Estimated by a model fitted to DFT

When HfSi(210) (FeB structure) covered by Ca(001) is calculated with estimated r2SCAN+rVV10 (remark: this method has passed no lab check, and failed one on pairs that react), the separation work is 1.74 J m⁻².
We ran estimated r2SCAN+rVV10 on P-6m2 MoC(10-10) on P63/mmc ScTe(10-13) and found that its ideal work of separation (W$_{sep}$) is 3.14 J m⁻².
When an orthorhombic Zr$_{3}$AlN(021)/β′-TaRu(101) junction is calculated with estimated r2SCAN+rVV10, the ideal work of separation (W$_{sep}$) is 4.17 J m⁻².
When P-6m2 LiPd(10-11) on C2/m Nb6C5(11-1) is calculated with estimated r2SCAN+rVV10, the ideal work of separation (W$_{sep}$) is 2.61 J m⁻².